Rough figures, taken from calculations and perturbed at random

cubic AlAs, oxygen–hydrogen complex (O_As–H_i) | approximate hybrid DFT (HSE06) | binding energy (energy cost of separating the pair) for neutral pair from neutral constituents 2.39 eV
HfO2 (Pca21), Al on Hf's site next to a vacancy of O | approximate hybrid DFT (HSE06) | ε(0/−) − Ev 4.32 eV
c-Si, phosphorus–hydrogen complex (P_Si–H_i) | approximate hybrid DFT (HSE06) | binding energy (energy cost of separating the pair) for (P_Si–H_i)× formed from P_Si• + H_i′ 1.05 eV
HfSiO4 (No. 141), fluorine–titanium complex (FO–TiHf) | approximate hybrid DFT (HSE06) | binding energy (energy cost of separating the pair) for (F_O–Ti_Hf)× formed from F_O• + Ti_Hf′ 0.97 eV
alpha-GaN, cadmium–manganese complex (CdGa–MnGa) | approximate hybrid DFT (HSE06) | binding energy (energy cost of separating the pair) for neutral pair from neutral constituents 1.6 eV
MgO (No. 225), antimony hopping between interstitial positions, rock-salt, q=-1 | approximate DFT (r2SCAN) | energy barrier for three-dimensional migration 0.99 eV
monoclinic ZrO2 (No. 14), chlorine–niobium complex (ClO–NbZr) | approximate hybrid DFT (HSE06) | Ec − ε(4+/2+) 5.01 eV
ZB InP, oxygen–vacancy complex (OP–VIn) | approximate hybrid DFT (HSE06) (remark: O_P–v_In(+4) can rearrange into a lower defect; the host may rearrange around O_P–v_In(+4); O_P–v_In(+2) can rearrange into a lower defect; O_P–v_In can rearrange into a lower defect; the host may rearrange around O_P–v_In(+2); at or just beyond a band edge in HSE06) | ε(4+/2+) − Ev -0.21 eV
rhombohedral LaAlO3 (R-3c), N on O's site next to a vacancy of La | approximate hybrid DFT (HSE06) (remark: the host may rearrange around N_O–v_La(0)) | binding energy (energy cost of separating the pair) for neutral pair from neutral constituents 3.96 eV
diamond-cubic Ge, gallium–sulfur complex (GaGe–SGe) | approximate hybrid DFT (HSE06) | binding energy (energy cost of separating the pair) for (Ga_Ge–S_Ge)× formed from Ga_Ge′ + S_Ge• 0.93 eV
GaSb (No. 216), vanadium hopping between interstitial positions, zinc-blende, q=+2, unpaired electrons: 3 | approximate DFT (r2SCAN) | energy barrier for three-dimensional migration 1.17 eV
alpha-Al2O3 (No. 167), zirconium–zirconium complex (ZrAl–ZrAl) | approximate hybrid DFT (HSE06) | ε(2+/+) − Ev 5.16 eV
4H-SiC (No. 186), carbon–oxygen complex (C_Si–O_i) | approximate hybrid DFT (HSE06) (remark: C_Si–O_i(+3) can rearrange into a lower defect; the host may rearrange around C_Si–O_i(+3); C_Si–O_i(+1) can rearrange into a lower defect; C_Si–O_i can rearrange into a lower defect) | Ec − ε(3+/+) 2.68 eV
bixbyite In2O3, gallium–nitrogen complex (GaIn–NO) | approximate hybrid DFT (HSE06) | ε(3+/2+) − Ev 1.14 eV
wurtzite ZnO (No. 186), fluorine–hydrogen complex (F_O–H_i) | approximate hybrid DFT (HSE06) (remark: F_O–H_i(+2) is lower with its parts further apart) | ε(2+/0) − Ev 2.57 eV
low quartz (SiO2), aluminum–nitrogen complex (AlSi–NO) | approximate hybrid DFT (HSE06) | binding energy (energy cost of separating the pair) for neutral pair from neutral constituents 1.86 eV
MoS2 (No. 194), iron hopping between interstitial positions, bulk 2H, q=+1, unpaired electrons: 3 | approximate DFT (r2SCAN) | ΔEm for migration in the (0 0 1) plane 0.5 eV
ordered Hf0.5Zr0.5O2 (No. 7), gallium–scandium complex (GaHf–ScHf), ordered alloy phase | approximate hybrid DFT (HSE06) (remark: the host may rearrange around Ga_Hf–Sc_Hf(+1); a lower state of Ga_Hf–Sc_Hf(+1) may be missing; the host may rearrange around Ga_Hf(+1); the host may rearrange around Sc_Hf(+1)) | binding energy (energy cost of separating the pair) for Fermi level at the host's own trapped hole's level 0.97 eV
wurtzite AlN, germanium–titanium complex (GeAl–TiAl) | approximate hybrid DFT (HSE06) | binding energy (energy cost of separating the pair) for (Ge_Al–Ti_Al)• formed from Ge_Al• + Ti_Al× 0.19 eV
YOF (No. 166), indium hopping between interstitial positions, rhombohedral, q=+3 | approximate DFT (r2SCAN) (remark: r2SCAN's barrier changed by +0.36 eV from the smaller supercell to the larger, so it may not be converged in the cell's size; In r2SCAN the search met a form with two or more host atoms on other elements' sites, 3.2 eV under the path's top; The lowest form's or the saddle's largest moves, in the smaller cell and then in HSE06, add up to over 0.8 Å, so HSE06's value is less sure) | ΔEm for migration in the (0 0 1) plane 3.67 eV
monoclinic Ga2O3, tin–tin complex (SnGa–SnGa) | approximate hybrid DFT (HSE06) | binding energy (energy cost of separating the pair) for Fermi level at the host's own trapped hole's level -0.48 eV
Si2N2O (No. 36), vacancy–vacancy complex (VO–VSi) | approximate hybrid DFT (HSE06) (remark: v_Si can rearrange into a lower defect) | binding energy (energy cost of separating the pair) for (Va_O–Va_Si)× formed from Va_O× + Va_Si× 3.08 eV
beta-Si3N4 (P63/m), P on Si's site next to Si on N's site | approximate hybrid DFT (HSE06) (remark: P_Si–Si_N(+2) can rearrange into a lower defect; the host may rearrange around P_Si–Si_N(+2); P_Si–Si_N(0) can rearrange into a lower defect; P_Si–Si_N can rearrange into a lower defect) | Ec − ε(2+/0) 4.29 eV
zinc blende Si0.5Ge0.5 (No. 216), tin–vacancy complex (SnGe–VGe), ordered alloy phase | approximate hybrid DFT (HSE06) (remark: Sn_Ge–v_Ge(0) can rearrange into a lower defect; Sn_Ge(0) can rearrange into a lower defect; v_Ge(0) can rearrange into a lower defect) | binding energy (energy cost of separating the pair) for (Sn_Ge–Va_Ge)× formed from Sn_Ge× + Va_Ge× 1.06 eV
WS2 (No. 194), silver hopping between interstitial positions, bulk 2H, q=+1 | approximate hybrid DFT (HSE06) | ΔEm for migration in the (0 0 1) plane 0.13 eV
h-BN (P63/mmc), B on N's site next to a vacancy of N | approximate hybrid DFT (HSE06) (remark: B_N–v_N(-1) has rearranged away from the named sites; B_N–v_N(-2) has rearranged away from the named sites) | ε(−/2−) − Ev 5.41 eV
ZrSiO4 (I41/amd), Be migration by the interstitial mechanism, zircon-type, charge +2 | approximate DFT (r2SCAN) | energy barrier for migration along [0 0 1] 0.1 eV
anatase TiO2, fluorine–vacancy complex (FO–VTi) | approximate hybrid DFT (HSE06) (remark: the host may rearrange around F_O–v_Ti(+2); the host may rearrange around v_Ti(0)) | binding energy (energy cost of separating the pair) for (F_O–Va_Ti)•• formed from F_O• + Va_Ti× + h⁺ 0.88 eV
sphalerite ZnTe, phosphorus–phosphorus complex (PTe–PTe) | approximate hybrid DFT (HSE06) | Ec − ε(+/0) 1.92 eV